Estimates, from a fitted model

For each compound: ML-estimated lattice constant [nm]; ML-estimated total thermal conductivity [W/(m K)]; ML-estimated volume per atom [Å³]
hexagonal Hf5Si3B [P63/mcm, no. 193] | 0.731, 19, 16.62
rhombohedral chromium indium sulfide (Cr3In2S2) [R-3m, no. 166] | 0.4260, 2.1, 17.89
tetragonal CeIrSn3 intermetallic [I4mm, no. 107] | 0.4850, 11, 23.7
CsHC2N2 [P-31c] | 0.799, 1.3, 21.4
cubic cobalt aluminum oxide (Co2.64Al0.36O4) [Fd-3m, no. 227] | 0.828, 9, 9.24
Cu8Rh [I4/mmm] | 0.646, 90, 12.09
NASICON-type SrMo2P3O12 | 0.845, 3.9, 13.26
tetragonal chromium platinum silicide (Cr0.42Pt5.58Si) [P4/mmm, no. 123] | 0.4345, 14, 14.75
tetragonal SrNdMoRuO6 [I4/mcm, no. 140] | 0.644, 2.2, 12.69
cubic cesium titanium iridium iodide (Cs2Ti0.4Ir0.6I6) [Fm-3m, no. 225] | 1.322, 0.38, 42.1
tetragonal MgH1.96F0.04 [P42/mnm, no. 136] | 0.4502, 13, 10.03
Ba2MnS2O7 [P-421m] | 0.757, 1.8, 15.59
rhombohedral praseodymium cobalt silicide (Pr2Co3Si) [R-3m, no. 166] | 0.5088, 7.3, 17.49
cubic Ce4MgNi intermetallic [F-43m, no. 216] | 1.428, 0.9, 28.2
tetragonal Ni2Zn3P2O2 [I4/mmm, no. 139] | 0.4232, 9, 12.50
tetragonal Sr2Al0.05Fe0.95ClO3 [P4/nmm, no. 129] | 0.4018, 3.6, 15.76
tetragonal La0.85Y0.15PIr [I41md, no. 109] | 0.4444, 5.2, 20.3
cubic lithium magnesium manganese sulfide (LiMg2Mn3S8) [Fd-3m, no. 227] | 1.099, 2.1, 19.26
hexagonal barium terbium zirconium oxide (Ba6Tb2Zr4O17) [P63/mmc, no. 194] | 0.5670, 2.3, 15.83
cubic HgO4Yb2 [Fd-3m, no. 227] | 0.847, 3.1, 14.23
hexagonal Mn2.45Fe0.55Sn intermetallic [P63/mmc, no. 194] | 0.6038, 4.0, 15.20
rhombohedral CoO4Bi2 [R-3m, no. 166] | 0.749, 1.9, 15.16
NiCuO2 [R-3m] | 0.3116, 14, 10.00
Na3TeO4F [I4/mcm] | 0.799, 2.0, 13.22